ML-r2SCAN predicts that Ba2YCu4O8 [Cmmm, no. 65] has a Poisson ratio of 0.310.

ML-r²SCAN+rVV10 gives La3RhIn4 [Immm, no. 71] a Poisson ratio of 0.315.

ML-r²SCAN+rVV10 gives AgSn2Se4 [Cc, no. 9] a Poisson ratio of 0.339.

ML-r2SCAN gives Ti2AuZn [P4/mmm, no. 123] a Poisson ratio of 0.316.

ML-r²SCAN+U predicts that Mg2Sc2NiP4O15 [I-4, no. 82] has a Poisson ratio of 0.300.

ML-r2SCAN predicts that MoRh2Ti8 [Immm, no. 71] has a Poisson ratio of 0.308.

ML-r²SCAN+U predicts that Ga8O9 [P-1] has a Poisson ratio of 0.257.

ML-r2SCAN gives As2Ga2In [Immm, no. 71] a Poisson ratio of 0.273.

ML-r2SCAN gives LaInBSb7 [F-43m] a Poisson ratio of 0.320.

ML-r2SCAN gives La5Ga2Cu [Cmcm, no. 63] a Poisson ratio of 0.341.

ML-r2SCAN predicts that Ba2Ti15Al10V2Ga [P-1, no. 2] has a Poisson ratio of 0.254.

ML-r²SCAN+rVV10 predicts that Sn4Se3 [R-3m] has a Poisson ratio of 0.288.

ML-r2SCAN predicts that Sc3Fe7Nb2 [R-3m, no. 166] has a Poisson ratio of 0.271.

ML-r²SCAN+rVV10 predicts that Ba6RhP2I3 [C2/m] has a Poisson ratio of 0.270.

ML-r²SCAN+rVV10 predicts that La3BN2 [Pmmn, no. 59] has a Poisson ratio of 0.273.

ML-r2SCAN gives RaTeN4HO5 [Cc, no. 9] a Poisson ratio of 0.301.